Estimated by a model fitted to DFT

| Formula | Functional | Remark | Interfacial work of separation [J m⁻²] |
|---|---|---|---|
| YPt₃(110) on a KSmS₂(101̄4) substrate | ML-r2SCAN+rVV10 | this method failed a lab check: work of separation | 1.8 |
| Fm-3m PtIn2(111) on I4/mmm Pt2Si(112) | ML-r2SCAN+rVV10 | - | 2.1 |
| Nb₃Pt(100) on a LiC(011) substrate | ML-r2SCAN+rVV10 | this method failed a lab check: work of separation | 1.7 |
| F-43m CdTe(100) on Fm-3m MgO(100) | ML-r2SCAN+rVV10 | - | 0.4 |
| Pm-3m Sc3InN(110) on Cmcm FeAl6(100) | ML-r2SCAN+rVV10 | - | 2.3 |
| TiW(110) [bcc (110)] on a Hf(101̄0) substrate | ML-r2SCAN+rVV10 | - | 4.1 |
| NbSe₂(0001) on a Pb₂OClF(010) substrate | ML-r2SCAN+rVV10 | this method failed a lab check: work of separation | 0.2 |
| Ar(110) on a GaSb(110) substrate | ML-r2SCAN+rVV10 | - | 0.1 |
| Cr₃C₂(101) on a Sr(101̄1) substrate | ML-r2SCAN+rVV10 | - | 2.5 |
| P42/nmc Nb4O5(100) on Pm-3m Ca3SnO(110) | ML-r2SCAN+rVV10 | this method failed a lab check: work of separation | 2.3 |
| TiH₂(112) on a Bi₂Te₃(0001) substrate | ML-r2SCAN+rVV10 | this method failed a lab check: work of separation | 0.9 |
| Ti(101̄0) on a NbTe₂(201̄) substrate | ML-r2SCAN+rVV10 | - | 2.3 |
| Ta₂Te₃(201̄) on a NaH(100) substrate | ML-r2SCAN+rVV10 | this method failed a lab check: work of separation | 0.3 |
| P63/mmc Ti3Al(20-21) on Fddd BaAu2P4(111) | ML-r2SCAN+rVV10 | this method failed a lab check: work of separation | 2.4 |
| Fm-3m PtIn2(111) on Pnma Sb2S3(100) | ML-r2SCAN+rVV10 | this method failed a lab check: work of separation | 0.5 |
| ZrSiS(001) on a Ra(110) substrate | ML-r2SCAN+rVV10 | - | 1.1 |